Rough figures, taken from calculations and perturbed at random.

For the WSSe/PtSe₂ vdW heterojunction (remark: this method failed a lab check: barrier for holes), the approximate r²SCAN+rVV10 with HSE06 band edges band offset VBM(bottom layer) − VBM(top layer) is about -0.2 eV.
Checked the approximate HSE Em in the (0 0 1) plane for Pdᵢ migration in bulk 2H-WS₂ (charge state 0) and got about 0.20 eV.
Entry for the junction between SrZrO₃ and KTaO₃, (001) orientation, at the in-plane lattice constant of KTaO₃: approximate dielectric-dependent hybrid+SOC band offset VBM(first layer) − VBM(second layer) = -0.13 eV.
The approximate r²SCAN functional places the upper bound for the barrier height of long-range 3-D migration for Pdᵢ migration in monoclinic HfO₂ (charge state 0) at 2.4 eV.
Question: For the V_C-Mg_Si complex in 4H-SiC, what is the donor level (+/0) above Ev in approximate r²SCAN? Answer: about -0.01 eV.
The approximate HSE number for the metastable donor level (+/0) above Ev of the C_N-B_Si complex in sinoite (Si₂N₂O) (remark: B_Si–C_N can rearrange into a lower defect) is 0.9 eV.
The upper bound for the barrier height of long-range 3-D migration that approximate r²SCAN assigns to the beryllium–vacancy pair moving on the aluminum sublattice in corundum Al₂O₃ (charge state -4) (remark: The guest and the vacancy have formal charges of one sign, so they may repel, and be kept together only by the definition) is 2.62 eV.
With approximate r²SCAN, the work of separation with slabs frozen at the interface geometry for the FeMo–a-Al₂O₃ interface (remark: a learned potential made the glass) is about 2.09 J/m².
The value we adopt for the approximate HSE donor level (+/0) below Ec of Sc on Hf's site next to interstitial H in monoclinic HfO2 (P21/c) is about 5.0 eV.
The approximate HSE result for the triple donor level (3+/2+) below Ec of the Si_Y-Si_Y complex in cubic Y₂O₃ is about 5.15 eV.
The value we adopt for the approximate HSE06+SOC band offset CBM(second layer) − CBM(first layer) of In0.625Ga0.375P/In0.6875Ga0.3125As0.375P0.625 on GaAs(001) is about -0.4 eV.
The approximate r²SCAN value of the work of separation with slabs frozen at the interface geometry for the Ir₃Ta–a-SiO₂ interface (remark: a learned potential made the glass) is about 0.59 J/m².
For Znᵢ migration in rutile GeO₂ (charge state +2), we find the approximate r²SCAN upper bound for the barrier height of long-range 3-D migration to be 2.04 eV.
The band offset VBM(film) − VBM(substrate) obtained with approximate r²SCAN+rVV10 with HSE06 band edges for P63mc BeO(10-10) on P4/nmm LaCuOSe(100) is about -3.15 eV.
The pair binding energy (positive means attraction) for neutral pair from neutral constituents obtained with approximate HSE for the O_N-Hf_Si complex in β-Si₃N₄ (remark: the host may rearrange around O_N(0)) is about 0.83 eV.
Note on the Sn₃Tc–a-Al₂O₃ interface (remark: a learned potential made the glass): work of separation with slabs frozen at the interface geometry with approximate r²SCAN is 0.37 J/m².
In approximate HSE, the pair binding energy (positive means attraction) for neutral pair from neutral constituents associated with the Hᵢ-Fᵢ complex in monoclinic ZrO₂ (P2₁/c) (remark: F_i–H_i can rearrange into a lower defect; the host may rearrange around F_i(0); F_i can rearrange into a lower defect) is 4.73 eV.
